# Approximate values from a learned model for known or invented materials

amorphous Fe84B9C7 | ML-r²SCAN (remark: a learned potential made the glass) | density (d) 7.42 g/cm^3
amorphous Zr₀.₇₅La₀.₁₅Ta₀.₁Ox | ML-r²SCAN+rVV10 (remark: a learned potential made the glass) | density (d) 5.95 g/cm^3
amorphous Zn₀.₄₁Te₀.₃₂Se₀.₂₇ | ML-r²SCAN+rVV10 (remark: a learned potential made the glass) | density (d) 5.18 g/cm^3
amorphous silicon aluminum oxynitride (Si₀.₉₄Al₀.₀₆O₁.₁₁₁N₀.₅₇₂) | ML-r²SCAN+rVV10 (remark: a learned potential made the glass) | density (d) 2.60 g/cm^3